# Machine-learning estimates for real and hypothetical materials (not calculations)

We ran ML-r2SCAN+rVV10 on the hexagonal WC (10-10)/cubic SrTe (100) interface (remark: this method failed a lab check) and found that its interface separation energy is 0.9 J/m^2. When Y4Ga9As3Ru2 in P-3m1 is calculated with ML-r2SCAN, the ΔE_f is -0.7 eV atom⁻¹. We ran ML-r2SCAN on Tm6YP3S6 in P-31m and found that its effective mass of a hole (m*_h) is 0.6 m₀. We ran ML-HSE06 on Li2FeO3 in P2_1/c and found that its ε_∞ is 5.6. We ran ML-r2SCAN+rVV10 with HSE06 band edges on a S_i center in NaBaAlS3 in I4mm (in the growth that favours it most) (remark: further charges may be stable) and found that its E_form (E_F at midgap) is 0.8 eV. We ran ML-r2SCAN+rVV10 with HSE06 band edges on Pd(001) on ZnGa2O4(001) (spinel structure) and found that its n-type barrier height is 1.6 eV. When the Sr4MgO5 (31-2) surface in C2/m is calculated with ML-r2SCAN, the ionization potential (IP) is 3.8 eV. We ran ML-r2SCAN+U on Er2Ge2O7 in P41212 (at 300 K) and found that its phonon thermal conductivity of the isotopically pure crystal is 4 W/m-K. We ran ML-r2SCAN on MgZn2Hg9Te12 in Fmm2 and found that its high-frequency dielectric constant ε_∞ (r2SCAN) is 12. We ran ML-r2SCAN+rVV10 on two-layer CuC2Te2O6F6 (remark: this method failed a lab check) and found that its separation work is 0.28 J/m^2. When a MoTi gate electrode on a-HfSiO4 is calculated with ML-r2SCAN (remark: a learned potential made the glass), the unrelaxed work of separation is 2.6 J/m^2. When a W_Ta center in Sr4Ta2O9 in P6_3/m is calculated with ML-r2SCAN with HSE06 band edges (remark: further charges may be stable), the acceptor ionization energy (-1/0) is 4.7 eV. We ran ML-r2SCAN+rVV10 on glassy Ti27.6Al6.9O65.5 (remark: a learned potential made the glass) and found that its ρ is 3.8 g/cm³. When K2SrIn2PbCl12 in C2 (at 300 K) is calculated with ML-r2SCAN+rVV10, the phonon thermal conductivity of the isotopically pure crystal is 0.4 W/m-K. When the Mg2Sn5Ga3 (111) surface in P2_1/c is calculated with ML-r2SCAN, the electron work function is 4.1 eV. We ran ML-r2SCAN on amorphous Si79B13Al8 oxynitride with 37% N (remark: a learned potential made the glass) and found that its zero-frequency dielectric constant is 5.5. When the KDyS2 (10-11) surface in P6_3/mmc is calculated with ML-r2SCAN+rVV10, the surface formation energy is 0.8 J/m^2. We ran ML-r2SCAN+U on Cs4V6FePb3O19 in P3m1 and found that its ΔE_f is -2.2 eV atom⁻¹. When glassy Ta20.4Nb6.9Si1.4O71.2 is calculated with ML-r2SCAN+rVV10 (remark: a learned potential made the glass), the energy of formation from the elements is -3.0 eV atom⁻¹. We ran ML-r2SCAN with HSE06 band edges on interstitial H in TiO2 in P42/mnm (remark: further charges may be stable) and found that its ε(0/+1) − E_v is 3.2 eV. We ran ML-r2SCAN+rVV10 with HSE06 band edges on the cubic Si (111)/cubic BeSe (110) interface and found that its valence band offset ΔE_v (positive if lower in BeSe) is 1.5 eV. We ran ML-r2SCAN on the RaHf15O31 (10-1) surface in P1 and found that its surface formation energy is 1.2 J/m^2. We ran ML-HSE06+D3 on MnSnCl4 in C2/m and found that its ΔE_f is -1.3 eV atom⁻¹. We ran ML-r2SCAN on Ca2Y3Lu3Se2O17 in P1 (at 300 K) and found that its phonon thermal conductivity of the isotopically pure crystal is 4 W/m-K.